Estimates for ideal, clean interfaces

[ML-r2SCAN+rVV10] YNi₂(111) (Fd3̄m)/HfB₂(101̄1) (P6/mmm): work of separation (WoS) = 3.44 J/m^2
[ML-r2SCAN+rVV10] Li(110) (Im3̄m)/W₅Si₃(101) (I4/mcm): work of separation (WoS) = 2.25 J/m^2
[ML-r2SCAN+rVV10] Mn₂Au(103) (I4/mmm)/BaMoO₃(110) (Pm3̄m): work of separation (WoS) = 1.71 J/m^2
[ML-r2SCAN+rVV10] BaCu₂O₂(100) (I4₁/amd)/MgNb₂O₆(100) (Pbcn): work of separation (WoS) = 1.66 J/m^2
[ML-r2SCAN+rVV10] BaTe(100) (Fm3̄m)/RbDyS₂(0001) (R3̄m): work of separation (WoS) = 0.16 J/m^2
[ML-r2SCAN+rVV10] I4/m Nb5Se4(100) on R-3m ScAlCO(01-12) (remark: this method failed a lab check: work of separation): work of separation (WoS) = 0.39 J/m^2
[ML-r2SCAN+rVV10] P42/mnm V8N(110) on Pnma YF3(010) (remark: this method failed a lab check: work of separation): work of separation (WoS) = 0.98 J/m^2
[ML-r2SCAN+rVV10] CdCN₂(011̄2) (R3̄m)/Bi₂Se₃(0001) (R3̄m): work of separation (WoS) = 0.38 J/m^2
[ML-r2SCAN+rVV10] P63/mmc Cr2AlC(0001) on P2/c MgWO4(010) (remark: this method failed a lab check: work of separation): work of separation (WoS) = 1.48 J/m^2
[ML-r2SCAN+rVV10] Pm-3m NbRh3(100) on Pm-3n V3Sn(100): work of separation (WoS) = 4.81 J/m^2
[ML-r2SCAN+rVV10] LaRh₂(111) (Fd3̄m)/La₄Ti₃O₁₂(0001) (R3̄) (remark: this method failed a lab check: work of separation): work of separation (WoS) = 1.93 J/m^2
[ML-r2SCAN+rVV10] V₈N(100) (P4₂/mnm)/Zn₂SnO₄(001) (Imma) [spinel (100)] (remark: this method failed a lab check: work of separation): work of separation (WoS) = 3.14 J/m^2
[ML-r2SCAN+rVV10] NbO(100) (Pm3̄m)/Ba₄Sb₂O(001) (I4/mmm) (remark: this method failed a lab check: work of separation): work of separation (WoS) = 0.94 J/m^2
[ML-r2SCAN+rVV10] R-3m KSmS2(10-14) on Fm-3m Xe(110): work of separation (WoS) = 0.14 J/m^2
[ML-r2SCAN+rVV10] Pd₂B(101) (Pnnm)/Al(111) (Fm3̄m): work of separation (WoS) = 2.81 J/m^2
[ML-r2SCAN+rVV10] B-ended ScB₂(112̄1)–Au(111) interface (remark: this method has passed no lab check, and failed one on pairs that react): interfacial cleavage energy = 2.91 J/m^2
[ML-r2SCAN+rVV10] InBi(102) (P4/nmm)/PdHg(101) (P4/mmm): work of separation (WoS) = 1.22 J/m^2
[ML-r2SCAN+rVV10] TiSb₂(112) (I4/mcm)/CaZn₂P₂(0001) (P3̄m1) (remark: this method failed a lab check: work of separation): work of separation (WoS) = 0.86 J/m^2
[ML-r2SCAN+rVV10] Na(100) (Im3̄m)/BaCu₂S₂(100) (Pnma) (remark: this method failed a lab check: work of separation): work of separation (WoS) = 1.08 J/m^2
[ML-r2SCAN+rVV10] TaN(112̄0) (P6̄2m)/CaCN₂(011̄2) (R3̄m) (remark: this method failed a lab check: work of separation): work of separation (WoS) = 0.85 J/m^2
[ML-r2SCAN+rVV10] YNi₂(110) (Fd3̄m)/Ru₂Si(010) (Pnma): work of separation (WoS) = 4.14 J/m^2
[ML-r2SCAN+rVV10] P-62m Pd2Si(11-21) on I4/mmm In(101): work of separation (WoS) = 1.85 J/m^2
[ML-r2SCAN+rVV10] CeO₂(110) (Fm3̄m)/BaAu₂O₄(112) (I4₁/a): work of separation (WoS) = 1.7 J/m^2
[ML-r2SCAN+rVV10] I4/mcm SrS2(001) on P4/nmm NaMgAs(001): work of separation (WoS) = 0.42 J/m^2
[ML-r2SCAN+rVV10] ThNi₂(101̄1) (P6/mmm)/Ba₂NF(0001) (R3̄m) (remark: this method failed a lab check: work of separation): work of separation (WoS) = 1.13 J/m^2
[ML-r2SCAN+rVV10] C(0001) (P6₃/mmc)/Cu₂SnTe₃(101) (Imm2): work of separation (WoS) = 0.24 J/m^2
[ML-r2SCAN+rVV10] P63/mmc Re(0001) on Fm-3m Au(111): work of separation (WoS) = 3.28 J/m^2
[ML-r2SCAN+rVV10] ZrGe(010) (Pnma)/PtSb(101̄0) (P6₃/mmc): work of separation (WoS) = 1.66 J/m^2
[ML-r2SCAN+rVV10] YMg(111) (Pm3̄m)/PtCoO₂(0001) (R3̄m): work of separation (WoS) = 5.76 J/m^2
[ML-r2SCAN+rVV10] Fm-3m CdO(100) on Pnnm FeP2(101): work of separation (WoS) = 1.67 J/m^2
[ML-r2SCAN+rVV10] polar orthorhombic hafnia-type HfO₂(100)–Ir(001) interface (remark: this method failed a lab check: a work of adhesion's change between two substrates): interfacial cleavage energy = 1.98 J/m^2
[ML-r2SCAN+rVV10] PdCoO₂(0001) (R3̄m)/Ti₂GaC(0001) (P6₃/mmc): work of separation (WoS) = 7.02 J/m^2